ML-r2SCAN+rVV10 gives melt-quenched amorphous Si0.63Ge0.22S0.15 (remark: a learned potential made the glass) a density of 3.43 g/cm³.
ML-r2SCAN+rVV10 gives melt-quenched amorphous S0.48As0.45Ag0.07 (remark: a learned potential made the glass) a density of 3.82 g/cm³.
ML-r2SCAN+rVV10 predicts that melt-quenched amorphous Ga0.51Te0.31In0.18 (remark: a learned potential made the glass) has a density of 5.72 g/cm³.
ML-r2SCAN+rVV10 predicts that melt-quenched amorphous Sn0.4As0.23Te0.21Se0.16 (remark: a learned potential made the glass) has a density of 5.67 g/cm³.
ML-r2SCAN+rVV10 predicts that melt-quenched amorphous Zr0.68Te0.27Si0.05Ox (remark: a learned potential made the glass) has a density of 5.25 g/cm³.
ML-r2SCAN+rVV10 predicts that amorphous Hf49Ti28Si23 oxide (remark: a learned potential made the glass) has a density of 6.24 g/cm³.
ML-r2SCAN+rVV10 predicts that melt-quenched amorphous Se0.64Ti0.32Ga0.04 (remark: a learned potential made the glass) has a density of 4.43 g/cm³.
ML-r2SCAN+rVV10 gives amorphous Ba66Hf34 oxynitride with 46% N (remark: a learned potential made the glass) a density of 6.41 g/cm³.
ML-r2SCAN meta-GGA predicts that amorphous Fe53Ni24B23 (remark: a learned potential made the glass) has a density of 7.60 g/cm³.
ML-r2SCAN meta-GGA predicts that a-Co0.83B0.1Nb0.07 (remark: a learned potential made the glass) has a density of 8.66 g/cm³.
ML-r2SCAN+rVV10 predicts that amorphous Ti35Al30Ca20Nb15 oxide (remark: a learned potential made the glass) has a density of 3.68 g/cm³.
ML-r2SCAN+rVV10 predicts that amorphous N63Ta37 oxynitride with 36% N (remark: a learned potential made the glass) has a density of 5.57 g/cm³.
ML-r2SCAN+rVV10 predicts that amorphous Ta15.8Si9.5In5Ti1.3O68.5 (remark: a learned potential made the glass) has a density of 5.80 g/cm³.
ML-r2SCAN meta-GGA predicts that amorphous FeTaCrB (atomic ratio Fe:Ta:Cr:B = 65:11:7:17) (remark: a learned potential made the glass) has a density of 8.93 g/cm³.
ML-r2SCAN+rVV10 gives melt-quenched amorphous Hf0.6Al0.25Si0.15O1.88 (remark: a learned potential made the glass) a density of 7.11 g/cm³.
ML-r2SCAN+rVV10 predicts that amorphous Si55Al33Ba12 oxide (remark: a learned potential made the glass) has a density of 2.88 g/cm³.
ML-r2SCAN+rVV10 predicts that melt-quenched amorphous silicon aluminum oxynitride (Si0.59Al0.41O1.35N0.296) (remark: a learned potential made the glass) has a density of 2.71 g/cm³.
ML-r2SCAN+rVV10 predicts that melt-quenched amorphous Si0.62Ge0.15Sb0.15As0.08 (remark: a learned potential made the glass) has a density of 4.19 g/cm³.
ML-r2SCAN+rVV10 gives melt-quenched amorphous B0.46Si0.46Sc0.08O1.73 (remark: a learned potential made the glass) a density of 2.16 g/cm³.
ML-r2SCAN+rVV10 gives amorphous Ge29Al13Se58 (remark: a learned potential made the glass) a density of 4.35 g/cm³.
ML-r2SCAN+rVV10 predicts that melt-quenched amorphous Zr0.3Ti0.26Si0.23Nb0.21O2.1 (remark: a learned potential made the glass) has a density of 4.13 g/cm³.
ML-r2SCAN+rVV10 gives melt-quenched amorphous Nb0.46La0.37Ti0.17O2.04 (remark: a learned potential made the glass) a density of 5.22 g/cm³.
ML-r2SCAN+rVV10 gives melt-quenched amorphous Y0.71Zr0.22Si0.07O1.65 (remark: a learned potential made the glass) a density of 5.08 g/cm³.
ML-r2SCAN+rVV10 gives melt-quenched amorphous silicon boron calcium aluminum oxynitride (Si0.56B0.23Ca0.13Al0.08O0.605N0.74) (remark: a learned potential made the glass) a density of 2.67 g/cm³.
ML-r2SCAN+rVV10 gives melt-quenched amorphous Zr0.75W0.16La0.09O2.12 (remark: a learned potential made the glass) a density of 5.84 g/cm³.
ML-r2SCAN+rVV10 gives amorphous Hf54Y23Ta12La11 oxide (remark: a learned potential made the glass) a density of 8.04 g/cm³.
ML-r2SCAN+rVV10 gives melt-quenched amorphous Hf0.64Lu0.28Si0.08O1.86 (remark: a learned potential made the glass) a density of 8.87 g/cm³.
ML-r2SCAN+rVV10 predicts that melt-quenched amorphous La0.51P0.49O1.99 (remark: a learned potential made the glass) has a density of 4.73 g/cm³.
ML-r2SCAN+rVV10 gives melt-quenched amorphous Se0.57Sb0.23Ge0.2 (remark: a learned potential made the glass) a density of 4.89 g/cm³.
ML-r2SCAN+rVV10 predicts that melt-quenched amorphous W0.64Si0.23Ti0.13O2.64 (remark: a learned potential made the glass) has a density of 4.58 g/cm³.
ML-r2SCAN+rVV10 gives melt-quenched amorphous La0.41Ge0.32B0.27O1.66 (remark: a learned potential made the glass) a density of 4.93 g/cm³.
ML-r2SCAN meta-GGA predicts that a-Fe0.73Ti0.11B0.08W0.08 (remark: a learned potential made the glass) has a density of 8.38 g/cm³.